# ML estimates for materials that may not exist

Li2MgCrRe2Al6P12 in Cmc21 / ML-r²SCAN / isotopically pure average lattice thermal conductivity at 300 K (r2SCAN, BTE): 6.4 W/(m·K)
GaCd2AgS4 in #8 / ML-r²SCAN / isotopically pure average lattice thermal conductivity at 300 K (r2SCAN, BTE): 1.10 W/(m·K)
Mg6Zn7Cs4Sb10 in #161, temperature: 300 / ML-r²SCAN / isotopically pure average lattice thermal conductivity at 300 K (r2SCAN, BTE): 0.79 W/(m·K)
ScYSi2S7 in #5, at 300 K / ML-r²SCAN+U / κ_L (isotopically pure): 2.46 W/(m·K)